crystal & space group & method & result \\
\hline
Y2ZrCu & P4/mmm & ML-DFT-r2SCAN & plasma frequency 3.4 eV \\
Ca3Ni6Pd2Fe & R-3m & ML-DFT-r2SCAN & plasma frequency 3.1 eV \\
La5Sb2Te2 & Cmce & ML-r2SCAN+rVV10 & plasma frequency 1.8 eV \\
Ba4NdMn3O12 & R-3m & ML-r2SCAN+U & plasma frequency 0.7 eV \\
Ta4In5Al2 & P2/m & ML-DFT-r2SCAN & plasma frequency 2.7 eV \\
WNi9Cu2 & P4/mmm & ML-DFT-r2SCAN & plasma frequency 2.9 eV \\
RhZnGa4 & C2/m & ML-DFT-r2SCAN & plasma frequency 5.3 eV \\
Zr3Ru2Ga & P4/mmm & ML-DFT-r2SCAN & plasma frequency 3.3 eV \\
CsIr4Ga2Al2 & Pmm2 & ML-r2SCAN+rVV10 & plasma frequency 3.7 eV \\
La8Sc3Ga6Sb2Ir3Pd3 & P3m1 & ML-DFT-r2SCAN & plasma frequency 2.0 eV \\
Hf2Sc3MnAl7 & Imma & ML-DFT-r2SCAN & plasma frequency 2.3 eV \\
Er2Mg2As3IrRh6 & P-4m2 & ML-DFT-r2SCAN & plasma frequency 3.0 eV \\
K2MgP & P4/nmm & ML-DFT-r2SCAN & plasma frequency 2.7 eV \\
ordered Si0.5Sn0.5Al3 & Amm2 & ML-DFT-r2SCAN & plasma frequency 9.0 eV \\
WFeAl & I4mm & ML-DFT-r2SCAN & plasma energy in r2SCAN 3.8 eV \\
VTc2Sb & Fm-3m & ML-r2SCAN+rVV10 & plasma frequency 2.4 eV \\
Nb2PdS6 & C2/m & ML-r2SCAN+rVV10 & plasma frequency 1.5 eV \\
Ta9In3Ga2Pd6 & Cmce & ML-r2SCAN, from the Fermi surface & mean plasma frequency 2.8 eV \\
YCu6Si2 & I4/mmm & ML-DFT-r2SCAN & plasma frequency 5.7 eV \\
Y3RhPtNi2Sn2 & P-3m1 & ML-DFT-r2SCAN & plasma frequency 3.3 eV \\
SeIr5Hg4 & P4/mmm & ML-DFT-r2SCAN & plasma frequency 4.8 eV \\
Zn6Sb & P4/mmm & ML-DFT-r2SCAN & plasma frequency 8.3 eV \\
Pt8Zn6Te & P-3m1 & ML-DFT-r2SCAN & plasma frequency 4.8 eV \\
Ti5Mo2N7 & P-3m1 & ML-r2SCAN, from the Fermi surface & mean plasma frequency 5.0 eV \\